ML estimates for possibly hypothetical materials (not first-principles results):

- monoclinic DyPbCsSe3 (space group P21/c, monoclinic): ML-r2SCAN meta-GGA (remark: 4f moments left out) net magnetization 0.000 μB per atom
- Y2NiSe4 (space group C2/m): ML-r2SCAN+rVV10 net magnetization 0.000 μB per atom
- orthorhombic DyCuNa2P2 (space group Ibam, orthorhombic): ML-r2SCAN+rVV10 (remark: 4f moments left out) net magnetization 0.000 μB per atom
- monoclinic BiSi3 (space group Cm, monoclinic): ML-r2SCAN meta-GGA net magnetization 0.000 μB per atom
- monoclinic ZnCdMo2P16Ru2 (space group C2/c, monoclinic): ML-r2SCAN+rVV10 net magnetization 0.000 μB per atom
- KHg2BS4 (space group I-42m): ML-r2SCAN+rVV10 net magnetization 0.000 μB per atom
- orthorhombic GaAl3Rb3KO8 (space group Cmcm, orthorhombic): ML-HSE06+D3 net magnetization 0.000 μB per atom
- monoclinic LaCs2I5Br (space group Cm, monoclinic): ML-r2SCAN+U net magnetization 0.000 μB per atom